iridium germanide Ir₃Ge (I-43m, No. 217) by ML-r2SCAN, quasi-harmonic to first order => mean linear thermal expansion coefficient at 300 K from r2SCAN 7.6 10⁻⁶/K
Sb₁₂H₂₁N₂NaSi (P-1, No. 2) by ML-r2SCAN+rVV10 => electron effective mass m* 0.52 m₀
WSi2 on CdSe(0001) by ML-DFT-r2SCAN => interfacial energy per unit area (γ_int) 1.85 J/m²
strontium magnesium palladium phosphide SrMgPd₅P₂ (P4/mmm, No. 123) by ML-DFT-r2SCAN => rigidity modulus 48.7 GPa
francium copper neptunium selenide FrCuNpSe₃ (Cmcm, No. 63), Np antisite on the Fr site (Np_Fr), in the growth regime where the defect forms most readily by ML-r2SCAN with HSE06 band edges (remark: further charges may be stable) => energy of defect formation with the Fermi level at the gap centre 1.53 eV
Cd5TeSe4 (P3m1) by ML-DFT-r2SCAN (remark: without LO-TO splitting) => highest-frequency Γ mode without LO–TO splitting 198 cm-1
Ti₃Nb₆Si₃C₂(0001) surface (P-3m1, No. 164) by ML-DFT-r2SCAN => WF 3.83 eV
Hf₃Mo on a hafnium silicate substrate by ML-DFT-r2SCAN (remark: a learned potential made the glass) => unrelaxed W_sep 2.92 J/m²